Surrogate-model predictions for materials that may not exist (not first-principles results).

tetragonal La$_2$Pt$_4$CuMg$_3$ in P-4m2, No. 115
functional: ML-r2SCAN
plasma frequency: 3.88 eV

triclinic Zr$_6$Sc$_6$PdSe$_9$S$_4$ in P1, No. 1
functional: ML-r2SCAN+rVV10, from the Fermi surface
mean plasma frequency: 1.73 eV

orthorhombic Pt$_7$Ge$_2$Sc$_2$ in Cmmm, No. 65
functional: ML-r2SCAN
plasma frequency: 3.62 eV

tetragonal ZrTi$_3$Ir$_4$ in P4/mmm, No. 123
functional: ML-r2SCAN
plasma frequency: 4.67 eV

trigonal Ni$_2$B$_{15}$Mo$_6$RuRh$_{14}$ in P3m1, No. 156
functional: ML-r2SCAN
plasma frequency: 3.08 eV

CaLa7Mg7Zr49 in P42/mmc
functional: ML-r2SCAN
plasma frequency: 2.08 eV

orthorhombic La$_2$InN in Cmcm, No. 63
functional: ML-r2SCAN
plasma frequency: 2.87 eV

Ni2SnBi3 in P21/m
functional: ML-r2SCAN+rVV10
plasma frequency: 3.98 eV

orthorhombic La$_3$Cu$_3$Ga$_2$ in Cmcm, No. 63
functional: ML-r2SCAN
plasma frequency: 2.56 eV

tetragonal HfNb$_2$Co$_2$ in I4/mmm, No. 139
functional: ML-r2SCAN
plasma frequency: 4.46 eV

tetragonal LaMnCoC$_2$ in I-4m2, No. 119
functional: ML-r2SCAN
plasma frequency: 3.52 eV

monoclinic Pt$_2$O$_2$F$_3$ in C2/c, No. 15
functional: ML-r2SCAN
plasma frequency: 1.49 eV